Neural-network predictions for real and hypothetical materials.

| Compound | Method | Remark | Work of separation [J m⁻²] |
|---|---|---|---|
| orthorhombic FeAl6(111)/tetragonal barium titanate (110) interface | ML-r2SCAN+rVV10 | this method failed a lab check | 1.6 |
| tetragonal zirconia(001)/pyrochlore calcium pyrotantalate (110) interface, fit 3 | ML-r2SCAN+rVV10 | this method failed a lab check | 1.1 |
| tetragonal PdHg(110)/palmierite-type strontium orthovanadate (0001) interface | ML-r2SCAN+rVV10 | this method failed a lab check | 0.6 |
| tetragonal iron platinum (001)/tetragonal zinc gallium telluride (100) interface | ML-r2SCAN+rVV10 | this method failed a lab check | 1.8 |
| bcc lithium(111)/orthorhombic dimolybdenum carbide (010) interface | ML-r2SCAN+rVV10 | this method failed a lab check | 2.9 |
| cubic strontium fluoride (110)/orthorhombic yttrium orthoaluminate (100) interface, fit 2 | ML-r2SCAN+rVV10 | this method failed a lab check | 1.1 |
| hexagonal YCu5(0001)/orthorhombic disilicon dinitride oxide (110) interface | ML-r2SCAN+rVV10 | this method failed a lab check | 2.3 |
| cubic Sr3SnO(111)/cubic beryllium selenide (111)A interface | ML-r2SCAN+rVV10 | this method failed a lab check | 1.4 |
| tetragonal PdHg(110)/NaTl-type LiGa(111) interface | ML-r2SCAN+rVV10 | this method failed a lab check | 1.7 |
| wurtz-stannite Cu2CdSiS4(010)/hexagonal indium nitride (0001)A interface | ML-r2SCAN+rVV10 | this method failed a lab check | 1.2 |
| cubic gallium nitride (110)/fluorite thorium dioxide (111) interface, fit 3 | ML-r2SCAN+rVV10 | this method failed a lab check | 1.5 |
| fcc actinium(100)/tetragonal thulium oxyiodide (001) interface | ML-r2SCAN+rVV10 | this method failed a lab check | 0.3 |
| hexagonal chromium antimonide (0001)/orthorhombic LiC(101) interface | ML-r2SCAN+rVV10 | this method failed a lab check | 1.2 |
| rhombohedral GST124(0001)/rock-salt nickel oxide (100) interface | ML-r2SCAN+rVV10 | this method failed a lab check | 0.5 |
| Fm-3m PbSe(100) on Fm-3m RbBr(100) | ML-r2SCAN+rVV10 | this method failed a lab check | 0.3 |
| β′-NbRu(111)/corundum-type Mg4Nb2O9(0001) interface | ML-r2SCAN+rVV10 | this method failed a lab check | 2.0 |
| bcc sodium(110)/trigonal platinum diselenide (0001) interface | ML-r2SCAN+rVV10 | this method failed a lab check | 1.0 |
| tetragonal Ti5Te4(100)/tetragonal zirconia(001) interface, fit 3 | ML-r2SCAN+rVV10 | this method failed a lab check | 0.6 |
| P63/mmc Mg(0001) on R3c LiNbO3(11-20) | ML-r2SCAN+rVV10 | this method failed a lab check | 1.1 |
| hexagonal molybdenum mononitride (10-10)/cubic silicon(110) interface, fit 2 | ML-r2SCAN+rVV10 | this method failed a lab check | 2.9 |
| orthorhombic AuSn4(010)/Cd4Sb2O(001) [I4/mmm] interface | ML-r2SCAN+rVV10 | this method failed a lab check | 0.7 |
| orthorhombic silicon diselenide (110)/cubic cadmium selenide (110) interface | ML-r2SCAN+rVV10 | this method failed a lab check | 0.2 |
| Pm-3m RuAl(111) on P-3m1 Ta2C(0001) | ML-r2SCAN+rVV10 | this method failed a lab check | 5.7 |
| cubic Sr3SnO(100)/rhombohedral KNdTe2(0001) interface | ML-r2SCAN+rVV10 | this method failed a lab check | 0.6 |
| monoclinic Pd7Se2(10-1)/tetragonal InGaAs2(100) [zincblende (110)] interface | ML-r2SCAN+rVV10 | this method failed a lab check | 1.8 |
| CsCl-type NdCd(100)/cubic germanium telluride (100) interface | ML-r2SCAN+rVV10 | this method failed a lab check | 2.4 |
| antiperovskite Ti3AlN(100)/orthorhombic AlGaN2(100) [wurtzite (11-20)] interface | ML-r2SCAN+rVV10 | this method failed a lab check | 3.5 |
| perovskite calcium stannate (100)/M'-GdTaO4(001) interface | ML-r2SCAN+rVV10 | this method failed a lab check | 2.1 |
| cubic lanthanum hafnate (110)/rhombohedral LaCuO3(10-14) interface | ML-r2SCAN+rVV10 | this method failed a lab check | 1.1 |
| I4/mcm Nb5Si3(110) on P212121 ZnO2H2(001) | ML-r2SCAN+rVV10 | this method failed a lab check | 2.3 |
| Im-3m Ta(100) on I4/mmm Y2BiO2(001) | ML-r2SCAN+rVV10 | this method failed a lab check | 2.7 |
| tetragonal bismuth oxychloride (001)/tin selenide (100) [Pnma] interface | ML-r2SCAN+rVV10 | this method failed a lab check | 0.3 |